Predictions of a model fitted to DFT for real and hypothetical materials (not calculations)

ML-r2SCAN+rVV10 run on K3SbSeS3 (space group R3c) finished: zero-point vibrational energy = 28.5 meV/atom
ML-DFT (r2SCAN) run on Sr8Eu4Ru3PtO24 (space group P21/c) finished: zero-point vibrational energy = 53.0 meV/atom
ML-DFT (r2SCAN) run on LaF3 (space group P63/m) finished: zero-point vibrational energy = 43.7 meV/atom
ML-DFT (r2SCAN) run on YOCl (space group Pnma) finished: zero-point vibrational energy = 48.2 meV/atom
ML-DFT (r2SCAN) run on Ba7RaCa2Pb6O18 (space group Pm) finished: zero-point vibrational energy = 40.3 meV/atom
ML-DFT (r2SCAN) run on LaMnAsO (space group P4/nmm) finished: zero-point vibrational energy = 38.4 meV/atom
ML-r2SCAN+rVV10 run on BiSeBr (space group Pnma) finished: zero-point vibrational energy = 19.1 meV/atom
ML-DFT (r2SCAN) run on V2Mg (space group Fd-3m) finished: zero-point vibrational energy = 39.1 meV/atom
ML-r2SCAN+rVV10 run on TaV2MoSe4 (space group I4) finished: zero-point vibrational energy = 34.2 meV/atom
ML-DFT (r2SCAN) run on RbAg3O2 (space group Ibam) finished: zero-point vibrational energy = 35.2 meV/atom
ML-DFT (r2SCAN) run on SrCo4 (space group Cmcm) finished: zero-point vibrational energy = 29.5 meV/atom
ML-DFT (r2SCAN) run on HfCrGe (space group Pnma) finished: zero-point vibrational energy = 32.2 meV/atom
ML-DFT (r2SCAN) run on BaB2C2 (space group I4/mcm) finished: zero-point vibrational energy = 107 meV/atom
ML-DFT (r2SCAN) run on Zn2Pd3W7O16 (space group P4/mmm) finished: zero-point vibrational energy = 66.0 meV/atom
ML-DFT (r2SCAN) run on Ba3NpAl2Te5PtS3 (space group Cmcm) finished: zero-point vibrational energy = 26.5 meV/atom
ML-r2SCAN+rVV10 run on Mg3CdTe4 (space group P-43m) finished: zero-point vibrational energy = 27.1 meV/atom
ML-DFT (r2SCAN) run on Sn3S8 (space group R-3) finished: zero-point vibrational energy = 38.5 meV/atom
ML-DFT (r2SCAN) run on LaMnSbO (space group P4/nmm) finished: zero-point vibrational energy = 34.6 meV/atom
ML-r2SCAN+rVV10 run on Sc2SnTe4 (space group C2/m) finished: zero-point vibrational energy = 21.5 meV/atom
ML-DFT (r2SCAN) run on LiInW2O8 (space group C2/c) finished: zero-point vibrational energy = 72.1 meV/atom
ML-r2SCAN+U run on CaNd4Mn2CdO12 (space group P21212) finished: zero-point vibrational energy = 60.0 meV/atom
ML-r2SCAN+rVV10 run on Ba3Y2UP6 (space group C2/m) finished: zero-point vibrational energy = 31.6 meV/atom
ML-r2SCAN+rVV10 run on HfSn2Se4 (space group Pbam) finished: zero-point vibrational energy = 22.2 meV/atom
ML-r2SCAN+U run on RaCr3HgPb3F19 (space group P212121) finished: zero-point vibrational energy = 46.1 meV/atom